# Properties predicted by machine learning for materials that may not exist

With ML-r²SCAN, we obtain for Ir2W (Cmcm) a predicted bandgap energy of 0.00 eV.